# Predictions of a model fitted to DFT for known or invented materials (not calculations)

| crystal | symmetry | functional | visible transmittance T_vis at a film thickness of 10 nm [%] |
|---|---|---|---|
| VFr5P | P4/mmm | ML-r2SCAN | 59 |